- Pt3Sn(111) on top of rock salt-type tantalum nitride (001): ML-r²SCAN+rVV10 (remark: this method failed a lab check) interfacial work of separation 3.1 J m-2
- palladium(111) on top of Si-terminated trimolybdenum silicide (110): ML-r²SCAN+rVV10 (remark: this method failed a lab check) interfacial work of separation 4.1 J m-2
- nickel(111) on top of Sn-terminated zirconium tin carbide (0001): ML-r²SCAN+rVV10 (remark: this method failed a lab check) interfacial work of separation 3.3 J m-2
- cobalt(0001) on top of baddeleyite-type hafnium oxide (111): ML-r²SCAN+rVV10 (remark: this method failed a lab check) interfacial work of separation 1.4 J m-2
- Cu3Au(111) on top of La-terminated lanthanum oxyorthosilicate (010): ML-r²SCAN+rVV10 (remark: this method failed a lab check) interfacial work of separation 0.9 J m-2
- Ir(111) on NbSi2(0001) (C40 structure): ML-r²SCAN+rVV10 (remark: this method failed a lab check) interfacial work of separation 5.4 J m-2
- CuAu(101) on top of hafnium carbide (001): ML-r²SCAN+rVV10 (remark: this method failed a lab check) interfacial work of separation 2.2 J m-2
- Re(0001) on Ru-ended RuSi(111) (caesium chloride structure): ML-r²SCAN+rVV10 (remark: this method failed a lab check) interfacial work of separation 4.2 J m-2
- yttrium(0001) on top of Sr-terminated strontium stannate (010): ML-r²SCAN+rVV10 (remark: this method failed a lab check) interfacial work of separation 2.0 J m-2
- CuAu(101) on top of barium fluoride (110): ML-r²SCAN+rVV10 (remark: this method failed a lab check) interfacial work of separation 0.4 J m-2
- indium(101) on top of palladium silicide (0001): ML-r²SCAN+rVV10 (remark: this method failed a lab check) interfacial work of separation 2.1 J m-2
- osmium(0001) on top of strontium fluoride (111): ML-r²SCAN+rVV10 (remark: this method failed a lab check) interfacial work of separation 0.6 J m-2
- beryllium(0001) on top of yttrium orthovanadate (110): ML-r²SCAN+rVV10 (remark: this method failed a lab check) interfacial work of separation 0.9 J m-2
- Fe(110) on ZnF2(100) (rutile structure): ML-r²SCAN+rVV10 (remark: this method failed a lab check) interfacial work of separation 1.3 J m-2
- silver(111) on top of aluminum nitride (11−20): ML-r²SCAN+rVV10 (remark: this method failed a lab check) interfacial work of separation 1.2 J m-2
- platinum(111) on top of lithium chloride (001): ML-r²SCAN+rVV10 (remark: this method failed a lab check) interfacial work of separation 0.5 J m-2